Estimated by a model fitted to DFT

Task: estimate the surrogate r2SCAN+rVV10 result for PbFCl-type LaSF (101) grown on orthorhombic Sr<sub>3</sub>Sn<sub>2</sub>O<sub>7</sub> (100).
Answer: work of interfacial separation 0.83 J/m2

Q: What does surrogate r2SCAN+rVV10 give for Pd (111) on LiTaO<sub>3</sub> (11−20) (remark: this method failed a lab check: a work of adhesion's change between two substrates)?
A: The work of separation (WoS) is 1.16 J/m2.

Q: What does surrogate r2SCAN+rVV10 give for C11b TaNi<sub>2</sub> (001) grown on orthorhombic CsS (101) (remark: this method failed a lab check: work of separation)?
A: The work of interfacial separation is 2.21 J/m2.

Task: estimate the surrogate r2SCAN+rVV10 result for tetragonal Ir<sub>3</sub>Si (001) grown on cubic ZnTe (110) (remark: this method failed a lab check: work of separation).
Answer: work of interfacial separation 1.92 J/m2

Q: What does surrogate r2SCAN+rVV10 give for B2 SmRh (110) grown on orthorhombic Ca<sub>2</sub>SnO<sub>4</sub> (101) (remark: this method failed a lab check: work of separation)?
A: The work of interfacial separation is 1.85 J/m2.

Q: What does surrogate r2SCAN+rVV10 give for P-6m2 MoP(10-10) on Cmcm CaPtO3(011) (remark: this method failed a lab check: work of separation)?
A: The work of interfacial separation is 2.37 J/m2.

Task: estimate the surrogate r2SCAN+rVV10 result for Pnnm RuAs2(101) on Fm-3m KH(100).
Answer: work of interfacial separation 0.73 J/m2

Task: estimate the surrogate r2SCAN+rVV10 result for tetragonal CuBSe<sub>2</sub> (110) grown on tetragonal BaTiO<sub>3</sub> (100).
Answer: work of interfacial separation 0.46 J/m2

Task: estimate the surrogate r2SCAN+rVV10 result for cubic CoGa (110) grown on oP<sub>10</sub>-CrB<sub>4</sub> (100).
Answer: work of interfacial separation 3.84 J/m2

Task: estimate the surrogate r2SCAN+rVV10 result for B2 TmTl (110) grown on hexagonal K<sub>3</sub>P (10-10) (remark: this method failed a lab check: work of separation).
Answer: work of interfacial separation 0.7 J/m2

Q: What does surrogate r2SCAN+rVV10 give for I41/amd WB(001) on P-6m2 MoP(10-11)?
A: The work of interfacial separation is 3.94 J/m2.

Q: What does surrogate r2SCAN+rVV10 give for body-centered cubic Mo (110) grown on orthorhombic NiSi (111)?
A: The work of interfacial separation is 4.47 J/m2.

Q: What does surrogate r2SCAN+rVV10 give for Cmcm CaTi2O4(010) on I41md NbAs(101)?
A: The work of interfacial separation is 2.22 J/m2.

Q: What does surrogate r2SCAN+rVV10 give for rhombohedral Bi (0001) grown on cubic FeNi<sub>3</sub> (111)?
A: The work of interfacial separation is 1.43 J/m2.

Task: estimate the surrogate r2SCAN+rVV10 result for cubic YPd<sub>3</sub> (100) grown on cubic TaN (100).
Answer: work of interfacial separation 2.74 J/m2

Task: estimate the surrogate r2SCAN+rVV10 result for β-Co (110) grown on zircon-type YVO<sub>4</sub> (100) (remark: this method failed a lab check: work of separation).
Answer: work of interfacial separation 1.16 J/m2